Surrogate-model predictions

P63/mmc Zr(10-10) on I41/amd MoB(001) was studied in ML-predicted r2SCAN+rVV10, where its work of separation W_sep equals 4.6 J m⁻².
Within ML-predicted r2SCAN+rVV10, V2C(110)/Pd16S7(110) is found to have a work of separation W_sep of 4.7 J m⁻².
PtCoO2(01-12)/ZrGe2(021) was studied in ML-predicted r2SCAN+rVV10, where its work of separation W_sep equals 1.9 J m⁻².
Within ML-predicted r2SCAN+rVV10, PaN(100)/CrB4(101) is found to have a work of separation W_sep of 2.6 J m⁻².
Within ML-predicted r2SCAN+rVV10, P-3m1 Ta2C(0001) on R-3m Pt2Te3(0001) is found to have a work of separation W_sep of 2.2 J m⁻².
W(110) in contact with Sr2TiO4(001) was studied in ML-predicted r2SCAN+rVV10 (remark: this method failed a lab check: a work of adhesion's change between two substrates), where its work of separation W_sep equals 1.4 J m⁻².
Within ML-predicted r2SCAN+rVV10, Ag(111)/Ba2In2O5(100) (remark: this method failed a lab check: work of separation) is found to have a work of separation W_sep of 1.1 J m⁻².
P4/mmm MnPd(110) on I-42m Ag2BaGeS4(110) was studied in ML-predicted r2SCAN+rVV10 (remark: this method failed a lab check: work of separation), where its work of separation W_sep equals 1.5 J m⁻².